Rough figures, taken from calculations and perturbed at random

Q: What does approximate HSE06 give for Lu on Hf's site in monoclinic HfO2 in P21/c?
A: The charge-state transition level (+1/0) referenced to the VBM is 0.19 eV.

Task: estimate the approximate r2SCAN result for migration of the $\mathrm{W_{Ti}}$–$\mathrm{V_{Ti}}$ pair in anatase TiO$_2$ (2- charge state).
Answer: migration energy along [1 0 0] 2.75 eV

Q: What does approximate r2SCAN give for migration of the Au interstitial in hexagonal BN (1- charge state)?
A: The 2D migration barrier in the (0 0 1) plane is 0.06 eV.

Task: estimate the approximate HSE06 result for a Sn substitutional on In neighboring a Mg substitutional on In in zinc-blende InP in F$\bar{4}$3m.
Answer: pairing energy (p-type limit, E$_F$ = E$_v$, > 0 is attractive) 0.5 eV

Task: estimate the approximate r2SCAN result for migration of the $\mathrm{Ti_{La}}$–$\mathrm{V_{La}}$ pair in hexagonal La$_2$O$_3$ (2- charge state).
Answer: 2D migration barrier in the (0 0 1) plane 2.45 eV

Q: What does approximate HSE06 give for Sn on Ge's site next to a vacancy of Si in zinc-blende SiGe in F-43m (an ordered alloy) (remark: Sn_Ge(0) can rearrange into a lower defect)?
A: The pairing energy ($\mathrm{Sn_{Ge}}^{0}$ + $\mathrm{V_{Si}}^{+1}$ -> ($\mathrm{Sn_{Ge}}$-$\mathrm{V_{Si}}$)$^{+1}$, > 0 is attractive) is 0.6 eV.

Task: estimate the approximate HSE06 result for a Li substitutional on Ga neighboring a Be substitutional on Ga in alpha-GaN.
Answer: charge-state transition level (−2/−3) referenced to the VBM 2.22 eV

Task: estimate the approximate HSE06 result for migration of the $\mathrm{O_{C}}$–$\mathrm{V_{C}}$ pair in 3C-SiC (2+ charge state).
Answer: E$_{mig}$ for 3D diffusion 5.09 eV

Task: estimate the approximate HSE06 result for migration of the F interstitial in α-quartz GeO$_2$ (1+ charge state).
Answer: migration energy along [0 0 1] 1.51 eV

Task: estimate the approximate HSE06 result for migration of the H interstitial in zinc-blende GaP (1+ charge state).
Answer: E$_{mig}$ for 3D diffusion 1.03 eV

Task: estimate the approximate HSE06 result for S migration by the interstitial mechanism in ZnTe in F-43m (zinc-blende, charge -2).
Answer: E$_{mig}$ for 3D diffusion 1.27 eV

Task: estimate the approximate HSE06 result for a N substitutional in c-Si.
Answer: charge-state transition level (+1/0) referenced to the VBM 0.07 eV

Q: What does approximate HSE06 give for the O vacancy neighboring a Ga substitutional on Hf in ordered Hf$_{0.5}$Zr$_{0.5}$O$_2$ in Pc (long-range-ordered alloy)?
A: The pairing energy ($\mathrm{Ga_{Hf}}^{0}$ + $\mathrm{V_{O}}^{+2}$ -> ($\mathrm{Ga_{Hf}}$-$\mathrm{V_{O}}$)$^{+2}$, > 0 is attractive) is 0.57 eV.

Q: What does approximate HSE06 give for H at an interstitial site neighboring a C substitutional on O in baddeleyite (ZrO$_2$)?
A: The pairing energy ($\mathrm{C_{O}}^{+2}$ + $\mathrm{H_{i}}^{+1}$ -> ($\mathrm{C_{O}}$-$\mathrm{H_{i}}$)$^{+3}$, > 0 is attractive) is 0.83 eV.

Q: What does approximate HSE06 give for a vacancy of In next to interstitial H in bixbyite In2O3 in Ia-3 (remark: the host may rearrange around v_In–H_i(+2); the host may rearrange around v_In–H_i(+1))?
A: The charge-state transition level (+2/+1) referenced to the VBM is 0.43 eV.

Task: estimate the approximate r2SCAN result for migration of the C interstitial in fcc Cu.
Answer: E$_{mig}$ for 3D diffusion 1.13 eV